Surrogate-model predictions

We ran ML-predicted r2SCAN+rVV10 on the cubic TiC(100)/cubic LaRh2(110) interface and found that its work of separation is 2.7 J/m².
When the cubic Nb3Al2C(100)/tetragonal BaTe2(112) interface is calculated with ML-predicted r2SCAN+rVV10 (remark: this method failed a lab check: work of separation), the work of separation is 1.84 J/m².
We ran ML-predicted r2SCAN+rVV10 on the rhombohedral As(0001)/rhombohedral IrF3(0001) interface (remark: this method failed a lab check: work of separation) and found that its work of separation is 1.3 J/m².
We ran ML-predicted r2SCAN+rVV10 on the cubic Ti2C(111)/InSe(0001) [P-6m2] interface (remark: this method failed a lab check: work of separation) and found that its work of separation is 2.68 J/m².
When the tetragonal InGaP2(112) [zincblende (110)]/orthorhombic PtO2(010) interface is calculated with ML-predicted r2SCAN+rVV10, the work of separation is 2.67 J/m².
We ran ML-predicted r2SCAN+rVV10 on the fcc Cu(111)/cubic ScS(100) interface and found that its work of separation is 1.62 J/m².
When Fm-3m VN(100) on P-6m2 WN(10-10) is calculated with ML-predicted r2SCAN+rVV10, the work of separation is 2.26 J/m².
We ran ML-predicted r2SCAN+rVV10 on the orthorhombic CaAg(010)/hexagonal Mg(0001) interface and found that its work of separation is 1.08 J/m².
We ran ML-predicted r2SCAN+rVV10 on the fcc Ni(111)/tetragonal CuGaS2(110) interface (remark: this method failed a lab check: work of separation) and found that its work of separation is 1.93 J/m².
When the orthorhombic ZrPtGe(100)/C49 ZrSi2(021) interface is calculated with ML-predicted r2SCAN+rVV10, the work of separation is 3.06 J/m².
We ran ML-predicted r2SCAN+rVV10 on the tetragonal HgCdTe2(100) [zincblende (110)]/tetragonal ZnF2(110) interface and found that its work of separation is 0.62 J/m².
When the monoclinic Ni5Ge3(110)/monoclinic Ag2ZnSiO4(010) interface is calculated with ML-predicted r2SCAN+rVV10 (remark: this method failed a lab check: work of separation), the work of separation is 1.75 J/m².